Estimates for ideal, clean interfaces

Sr2Ru3O10(100) (C2/m)/NdHg(110) (Pm-3m) by estimated r2SCAN+rVV10 → interface separation energy 3.66 J/m²
Ni3Sn4(20-1) (C2/m)/XeF2(101) (I4/mmm) by estimated r2SCAN+rVV10 (remark: this method failed a lab check: work of separation) → interface separation energy 2.05 J/m²
Ti3AlC2(0001) (P63/mmc)/WC(10-11) (P-6m2) by estimated r2SCAN+rVV10 → interface separation energy 4.87 J/m²
BaZrO3(100) (Pm-3m)/MgSe(100) (Fm-3m) by estimated r2SCAN+rVV10 → interface separation energy 0.79 J/m²
P31c Ge3N4(10-10) on P63/m Ba4Ta2O9(10-10) by estimated r2SCAN+rVV10 → interface separation energy 1.12 J/m²
Pm-3m ScPt3(111) on P63/mmc Ti3SiC2(0001) by estimated r2SCAN+rVV10 → interface separation energy 5.03 J/m²
LaGa2(0001) (P6/mmm)/As(0001) (R-3m) by estimated r2SCAN+rVV10 → interface separation energy 1.92 J/m²
NbIr(110) (P4/mmm)/CuInSe2(110) (I-42d) by estimated r2SCAN+rVV10 (remark: this method failed a lab check: work of separation) → interface separation energy 2.4 J/m²
PtSn(10-11) (P63/mmc)/PdTe(10-10) (P63/mmc) by estimated r2SCAN+rVV10 → interface separation energy 1.52 J/m²
ThIr5(11-21) (P6/mmm)/WSi2(110) (I4/mmm) by estimated r2SCAN+rVV10 → interface separation energy 4.5 J/m²
Si3Ge(110) (P-4m2) [diamond structure (100)]/Sr2Ta2O7(010) (Cmcm) by estimated r2SCAN+rVV10 → interface separation energy 0.65 J/m²
V2AlC(0001) (P63/mmc)/ZnTiO3(0001) (R-3) by estimated r2SCAN+rVV10 (remark: this method failed a lab check: work of separation) → interface separation energy 3.07 J/m²
La10Si8O3(10-10) (P6/mmm)/Zr(0001) (P63/mmc) by estimated r2SCAN+rVV10 → interface separation energy 2.55 J/m²
Pt(110) (Fm-3m)/Ta2GaC(0001) (P63/mmc) by estimated r2SCAN+rVV10 → interface separation energy 6.24 J/m²
Ru(0001) (P63/mmc)/TaTe4(100) (P4/mcc) by estimated r2SCAN+rVV10 → interface separation energy 1.59 J/m²
LaMg(110) (Pm-3m)/Tl2PtCl6(110) (Fm-3m) by estimated r2SCAN+rVV10 (remark: this method failed a lab check: work of separation) → interface separation energy 2.07 J/m²
CsAu(110) (Pm-3m)/La2O3(0001) (P-3m1) by estimated r2SCAN+rVV10 → interface separation energy 0.46 J/m²
In(001) (I4/mmm)/LaSn3(100) (Pm-3m) by estimated r2SCAN+rVV10 → interface separation energy 1.43 J/m²
Pt(110) (Fm-3m)/InN(11-20) (P63mc) by estimated r2SCAN+rVV10 (remark: this method failed a lab check: work of separation) → interface separation energy 2.79 J/m²
LuRh2(100) (Fd-3m)/TiCoSb(100) (F-43m) by estimated r2SCAN+rVV10 (remark: this method failed a lab check: work of separation) → interface separation energy 3.15 J/m²
CoSi(100) (P213)/RuAs2(101) (Pnnm) by estimated r2SCAN+rVV10 (remark: this method failed a lab check: work of separation) → interface separation energy 2.9 J/m²
P63/mmc BaAgP(10-10) on Fm-3m KBr(100) by estimated r2SCAN+rVV10 → interface separation energy 0.43 J/m²
Ti5Se4(100) (I4/m)/TmAu(110) (Pm-3m) by estimated r2SCAN+rVV10 → interface separation energy 1.49 J/m²
SrTl(110) (Pm-3m)/SrTiO3(110) (Pm-3m) by estimated r2SCAN+rVV10 (remark: this method failed a lab check: work of separation) → interface separation energy 1.64 J/m²
ZnTe(111)A (F-43m)/ZnGeO3(0001) (R-3) by estimated r2SCAN+rVV10 → interface separation energy 0.64 J/m²
NbRh3(100) (Pm-3m)/PtSi(011) (Pnma) by estimated r2SCAN+rVV10 → interface separation energy 3.92 J/m²
Hf5Al3N(10-10) (P63/mcm)/CuAlSe2(110) (I-42d) by estimated r2SCAN+rVV10 (remark: this method failed a lab check: work of separation) → interface separation energy 1.61 J/m²
Pd3S(111) (Cmcm)/HfS2(0001) (P-3m1) by estimated r2SCAN+rVV10 (remark: this method failed a lab check: work of separation) → interface separation energy 1.09 J/m²
Dy2O3(110) (Ia-3)/K3AuO(110) (Pm-3m) by estimated r2SCAN+rVV10 → interface separation energy 0.92 J/m²
P42/mnm IrO2(110) on Fm-3m Ni(111) by estimated r2SCAN+rVV10 → interface separation energy 2.67 J/m²
YZn(110) (Pm-3m)/Ni3S2(10-11) (R32) by estimated r2SCAN+rVV10 → interface separation energy 2.47 J/m²
LiPd(0001) (P-6m2)/Cu(111) (Fm-3m) by estimated r2SCAN+rVV10 → interface separation energy 3.03 J/m²